Surrogate-model predictions for possibly hypothetical materials (not calculations).

With ML-DFT-r2SCAN, we obtain for Sc and In on each other's sites in InN3Sc4 [P6_3/mmc, #194] (charge: 0) a close anti-site pair energy of 4.3 eV. Calculations on the (010) surface of Cs2NaLiTiO4 [P-1] with ML-DFT-r2SCAN yield an ionization energy of 3.4 eV. Calculations on the (10-1) surface plane of Al2Co2Hf4Mg3 [P2/m, #10] with ML-DFT-r2SCAN yield a work function of 3.8 eV. Calculations on O16Si5Zn6 [I-43m, #217] with ML-DFT-HSE06 yield a predicted energy gap of 5.2 eV. With ML-r2SCAN with HSE06 band edges, we obtain for I vacancy in MnWOI2 [P1] (remark: further charges may be stable) a (0/1+) level relative to the valence band maximum of 1.1 eV. Calculations on Cl16Cu3K2LiTh2 [P-1, #2] with ML-r2SCAN+rVV10 yield an effective mass of electrons of 19 m0. With ML-DFT-r2SCAN, we obtain for Ag5Hf12Si15 [R-3, #148] an incompressibility of 135 GPa. With ML-r2SCAN+rVV10, we obtain for GeF2 (100) [P2_12_12_1] grown on InGaZnO4 (11-20) [R3m] (remark: this method failed a lab check) a work per unit area to separate the interface into two free surfaces of 0.9 J/m^2.